MoSi$_2$N$_4$ monolayer contacted by As(01-12) | ML-r²SCAN+rVV10 with HSE06 band edges (remark: this method failed a lab check) | Schottky barrier height for electrons 0.8 eV
Bi$_2$Te$_3$ monolayer contacted by Hf(0001) | ML-r²SCAN+rVV10 with HSE06 band edges (remark: this method failed a lab check) | Schottky barrier height for electrons -0.7 eV
WS$_2$ monolayer contacted by VN(100) | ML-r²SCAN+rVV10 with HSE06 band edges (remark: this method failed a lab check) | Schottky barrier height for electrons 0.3 eV
WSi$_2$N$_4$ monolayer contacted by Ga(010) | ML-r²SCAN+rVV10 with HSE06 band edges (remark: this method failed a lab check) | Schottky barrier height for electrons 1.4 eV
GeSe monolayer contacted by Ag(100) | ML-r²SCAN+rVV10 with HSE06 band edges (remark: this method failed a lab check) | Schottky barrier height for electrons 0.7 eV
h-BN monolayer contacted by VS$_2$ | ML-r²SCAN+rVV10 with HSE06 band edges (remark: this method failed a lab check) | Schottky barrier height for electrons 4.0 eV
HfSe$_2$ monolayer contacted by VTe$_2$ | ML-r²SCAN+rVV10 with HSE06 band edges (remark: this method failed a lab check) | Schottky barrier height for electrons 0.3 eV
PtS$_2$ monolayer contacted by Ni(100) | ML-r²SCAN+rVV10 with HSE06 band edges (remark: this method failed a lab check) | Schottky barrier height for electrons 1.3 eV